Rough figures, taken from calculations and perturbed at random

bixbyite Y2O3, nearest-neighbor pair of an O_i interstitial and an O interstitial by approximate HSE06 → CBM-referenced depth of ε(0/-2) 3.56 eV
ferroelectric orthorhombic HfO2, Si_Hf-O_i complex by approximate HSE06 → charge-conserving binding energy for Si_Hf(+1) + O_i(0) → Si_Hf–O_i(+1) 0.95 eV
SnO2 (P42/mnm), interstitial sodium diffusion, rutile, charge +1 by approximate r2SCAN → migration enthalpy (along [0 0 1]) 0.18 eV
Hf0.5Zr0.5O2 in hafnia's polar orthorhombic form, with Hf and Zr in alternate (001) planes, substitutional Al on the Hf sublattice next to Sr in place of one Hf atom by approximate HSE06 (remark: the host may rearrange around Al_Hf–Sr_Hf(0); the host may rearrange around Al_Hf(+1); the host may rearrange around Sr_Hf(+2)) → binding energy (Fermi level at the host's own trapped hole's level) 0.48 eV